## amorphous Ir66Ta22Sc12 (at.%)
ML-DFT-r2SCAN results
remark: a learned potential made the glass
density: 15.30 g/cm3

## amorphous Ge19Te11Se70 (at.%)
ML-r²SCAN+rVV10 results
remark: a learned potential made the glass
density: 4.38 g/cm3

## amorphous Ge20As22Se58 (at.%)
ML-r²SCAN+rVV10 results
remark: a learned potential made the glass
density: 4.29 g/cm3

## amorphous Sn4As34B62 (at.%)
ML-r²SCAN+rVV10 results
remark: a learned potential made the glass
density: 4.81 g/cm3

## amorphous Ag28Ti10Se62
ML-r²SCAN+rVV10 results
remark: a learned potential made the glass
density: 5.98 g/cm3

## amorphous Te56Be44 oxide
ML-r²SCAN+rVV10 results
remark: a learned potential made the glass
density: 4.80 g/cm3

## amorphous (Al2O3)0.408(In2O3)0.388(Ga2O3)0.146(SiO2)0.058
ML-r²SCAN+rVV10 results
remark: a learned potential made the glass
density: 5.05 g/cm3

## amorphous Ta63Bi28Al9 oxide
ML-r²SCAN+rVV10 results
remark: a learned potential made the glass
density: 7.72 g/cm3

## amorphous Sb41Se56S3
ML-r²SCAN+rVV10 results
remark: a learned potential made the glass
density: 5.18 g/cm3

## amorphous Zr51Ta41Pb8 oxide
ML-r²SCAN+rVV10 results
remark: a learned potential made the glass
density: 6.82 g/cm3

## amorphous Al66Zr20Si14 oxide
ML-r²SCAN+rVV10 results
remark: a learned potential made the glass
density: 3.59 g/cm3

## amorphous Te45Ta32Bi23 oxide
ML-r²SCAN+rVV10 results
remark: a learned potential made the glass
density: 6.88 g/cm3

## amorphous (ZrO2)0.586(TiO2)0.309(La2O3)0.105
ML-r²SCAN+rVV10 results
remark: a learned potential made the glass
density: 5.29 g/cm3

## amorphous Ge20Sb37Te15Se28 (at.%)
ML-r²SCAN+rVV10 results
remark: a learned potential made the glass
density: 5.45 g/cm3

## amorphous La59W41 oxide
ML-r²SCAN+rVV10 results
remark: a learned potential made the glass
density: 6.43 g/cm3

## amorphous Co47Zr46B7 (at.%)
ML-DFT-r2SCAN results
remark: a learned potential made the glass
density: 7.45 g/cm3

## amorphous Zn70Ge16Ga14 oxide
ML-r²SCAN+rVV10 results
remark: a learned potential made the glass
density: 5.26 g/cm3

## amorphous Ge21Se44S35 (at.%)
ML-r²SCAN+rVV10 results
remark: a learned potential made the glass
density: 3.40 g/cm3

## amorphous Co85K10Nb5
ML-DFT-r2SCAN results
remark: a learned potential made the glass
density: 7.27 g/cm3

## amorphous Zr77Ba23 oxide
ML-r²SCAN+rVV10 results
remark: a learned potential made the glass
density: 5.35 g/cm3

## amorphous Sn74Ga13Al13 oxide
ML-r²SCAN+rVV10 results
remark: a learned potential made the glass
density: 6.15 g/cm3

## amorphous (HfO2)0.764(MgO)0.188(La2O3)0.047
ML-r²SCAN+rVV10 results
remark: a learned potential made the glass
density: 8.39 g/cm3

## amorphous (GeO2)0.7(ZrO2)0.19(SiO2)0.11
ML-r²SCAN+rVV10 results
remark: a learned potential made the glass
density: 3.84 g/cm3

## amorphous Zn68Ag32 oxide
ML-r²SCAN+rVV10 results
remark: a learned potential made the glass
density: 6.27 g/cm3